These calculated values have been blurred a little, so none is exact.

In the case of a substitutional Se impurity (Ge or Si site) at the Si₀.₅Ge₀.₅-on-Si(001) interface (1.69×10¹⁴ atoms/cm²) (remark: the alloy is an ordered stand-in), the partition energy in Si₀.₅Ge₀.₅ relative to Si from approximate HSE06 hybrid DFT is -0.07 eV.
In the approximate HSE06+SOC description of the interface of In₀.₃₁₂₅Ga₀.₆₈₇₅P with Al₀.₈₁₂₅Ga₀.₁₈₇₅As, (001) orientation, at the in-plane lattice constant of GaAs, the E_v(In₀.₃₁₂₅Ga₀.₆₈₇₅P) - E_v(Al₀.₈₁₂₅Ga₀.₁₈₇₅As) is about 0.03 eV.
We consider substitutional gallium on the indium site neighboring an indium monovacancy (Ga_In–V_In) in bixbyite In₂O₃, for which the approximate r2SCAN meta-GGA (0/-) acceptor level above the valence band is about 1.4 eV.
If you need the metastable (3+/2+) triple donor level above the valence band for a vacancy of O next to interstitial H in monoclinic ZrO2 (P21/c), approximate HSE06 hybrid DFT gives 3.55 eV.
Density functional theory with approximate r²SCAN+rVV10 with HSE06 band edges puts the E_v(Bi₂MgO₆) - E_v(Li₂S) for tetragonal magnesium bismuthate (110)/cubic lithium sulfide (110) at -0.3 eV.
